Machine-learning estimates, not calculations

Within surrogate r2SCAN+rVV10, tantalum carbide (100)/platinum manganese (001) is found to have a work of separation of 2.9 J/m². Within surrogate r2SCAN+rVV10, dysprosium dihydride (111)/LaMg2 (100) is found to have a work of separation of 1.26 J/m². RbLaO2 (0001)/CaPtO3 (010) was studied in surrogate r2SCAN+rVV10, where its work of separation equals 1 J/m². Within surrogate r2SCAN+rVV10, Sc3InN (110)/potassium fluoride (100) (remark: this method failed a lab check: work of separation) is found to have a work of separation of 0.79 J/m². Within surrogate r2SCAN+rVV10, cobalt monosilicide (110)/HfW2 (110) is found to have a work of separation of 4.93 J/m². molybdenum (111)/magnesium tetraboride (100) was studied in surrogate r2SCAN+rVV10 (remark: this method failed a lab check: work of separation), where its work of separation equals 3.4 J/m². Within surrogate r2SCAN+rVV10, divanadium carbide (010)/cesium lead chloride (110) (remark: this method failed a lab check: work of separation) is found to have a work of separation of 1.77 J/m². Within surrogate r2SCAN+rVV10, aluminum tetraoxycarbide (110)/SrCaGe (100) is found to have a work of separation of 1.54 J/m². Ibam Ti6Ge5(010) on Pmmn RuB2(110) was studied in surrogate r2SCAN+rVV10, where its work of separation equals 3.51 J/m². iridium (111)/KPrTe2 (0001) was studied in surrogate r2SCAN+rVV10 (remark: this method failed a lab check: work of separation), where its work of separation equals 0.6 J/m². yttrium phosphide (100)/thorium oxysulfide (001) was studied in surrogate r2SCAN+rVV10 (remark: this method failed a lab check: work of separation), where its work of separation equals 1.27 J/m². Within surrogate r2SCAN+rVV10, cobalt(II) fluoride (100)/aluminum fluoride (01-12) is found to have a work of separation of 1.45 J/m². Within surrogate r2SCAN+rVV10, orthorhombic barium titanate (100)/aluminum phosphide (110) is found to have a work of separation of 1.27 J/m². Within surrogate r2SCAN+rVV10, trimolybdenum silicide (111)/cadmium bromide (0001) (remark: this method failed a lab check: work of separation) is found to have a work of separation of 0.93 J/m². Ir2Si (010)/thorium mononitride (100) was studied in surrogate r2SCAN+rVV10, where its work of separation equals 3.21 J/m². Within surrogate r2SCAN+rVV10, a film of scandium (0001) on Ti-terminated Ti2AlN (0001) (remark: this method has passed no lab check, and failed one on pairs that react) is found to have a work of separation of 3.6 J/m².